# Machine-learning estimates for possibly hypothetical materials

Q: What does ML-r2SCAN give for amorphous SiO2/HfO2 with a mixed-oxide dipole layer (50% Ac, 50% Nb) (remark: a learned potential made the glass; this method failed a lab check; the HfO2 is largely crystalline)?
A: The threshold voltage shift is -0.388 V.

Q: What does ML-r2SCAN give for a-HfO2 with an AgOs metal gate (remark: a learned potential made the glass)?
A: The unrelaxed W_sep is 0.68 J m-2.